# Learned estimates of DFT results for known or invented materials (not simulated directly)

Compound  Space group  Case  Functional  Remark  Result
La$_{0.5}$Bi$_{0.5}$GaO$_3$/PbTiO$_3$, pseudomorphic on KTa$_{0.5}$Sb$_{0.5}$O$_3$(001)  -  -  an ML model of a dielectric-dependent hybrid + spin-orbit coupling  this method failed a lab check  electron barrier from the first layer into the second -1.19 eV
trigonal Dy$_2$Ge$_6$Se$_9$  P$\bar{3}$1m  -  ML-r²SCAN  -  static dielectric constant 85
tetragonal MoPd$_2$Ag  P4/mmm  -  ML-r²SCAN  -  plasma frequency 6.05 eV
monoclinic Cs$_8$Ag$_3$Ge$_2$Pt$_7$(1 0 0) surface  C2/m  -  an ML model of the study of adsorption in HSE06 (starting from r²SCAN's structures)  -  adsorption energy of O by HSE06 0.61 eV
Ga$_2$AsSb/a-N$_2$O$_5$ interface  -  -  ML-r²SCAN with hybrid band edges  a learned potential made the glass; this method failed a lab check  electron barrier 2.57 eV
monoclinic Ga$_2$Nb$_8$Rh  C2/m  -  ML-r²SCAN  -  plasma frequency 3.15 eV
Er$_3$Si$_5$–GaN(000$\bar{1}$) interface  -  -  ML-r²SCAN  -  interface energy 0.05 J/m²
tin indium zinc oxide glass (In/(Sn+In+Zn) = 0.35, Zn/(Sn+In+Zn) = 0.13)  -  -  ML-r²SCAN  a learned potential made the glass  static dielectric constant 15.3
KNb$_{0.75}$Sb$_{0.25}$O$_3$/NaSbO$_3$, pseudomorphic on GdScO$_3$(001)  -  -  an ML model of a dielectric-dependent hybrid + spin-orbit coupling  this method failed a lab check  hole barrier from the first layer into the second 0.38 eV
monoclinic C$_3$S$_{10}$Cl$_3$NGe  P2$_1$  -  ML-r²SCAN+rVV10  -  shear modulus 5.7 GPa
tetragonal AgMg$_2$AlSe$_4$  I$\bar{4}$2m  -  ML-r²SCAN+rVV10  without LO-TO splitting  highest zone-center phonon frequency 360 cm⁻¹
orthorhombic MnPd$_3$Ba$_2$(0 1 0) surface  Pmc2$_1$  -  ML-r²SCAN  -  surface energy 0.60 J/m²
orthorhombic Ru$_2$Zn  Pnma  pair of Ru_Zn and Zn_Ru antisite defects, charge: 0  ML-r²SCAN  -  energy to exchange two nearby atoms 0.17 eV
LiBr(100)/YNiBi(110) interface  -  -  ML-r²SCAN+rVV10 with HSE06 band edges  -  valence offset (film less substrate) -4.34 eV
monoclinic ThZnCdMo$_3$O$_{13}$  P2/m  -  ML-HSE06, on the structure from r²SCAN  -  electronic permittivity 3.73
La5Ge2As  I4/mcm  -  ML-r²SCAN  -  plasma frequency 1.81 eV
Mo6Hf7C12  R-3  -  ML-r²SCAN  -  formation energy -0.62 eV per atom
InSb/a-P$_{0.8}$Al$_{0.2}$O$_{2.3}$ interface  -  -  ML-r²SCAN with hybrid band edges  a learned potential made the glass; this method failed a lab check  electron barrier 5.05 eV
ScCu on In2AsP(001)  -  -  ML-r²SCAN with HSE06 band edges  this method failed a lab check  electron barrier -0.28 eV
Y3AlO6  Cmc21  Mg on Y's site, in the growth that favours it most  ML-r²SCAN with HSE06 band edges  further charges may be stable  formation energy with Fermi level in mid gap 0.20 eV
SrCo4Ga5  P4/nmm  (001) surface  ML-r²SCAN+rVV10  -  work function 2.36 eV
Si$_4$H glass (mass density 1.958 g cm⁻³)  -  -  ML-r²SCAN+rVV10  a learned potential made the glass  formation energy 0.25 eV/atom
orthorhombic Fr$_3$LiMn$_6$S$_8$(1 0 0) surface  Amm2  -  ML-r²SCAN  -  surface energy 0.39 J/m²
trigonal CsErTa$_6$Cl$_{18}$  P$\bar{3}$1c  -  ML-HSE  4f levels left out  estimated band gap 1.80 eV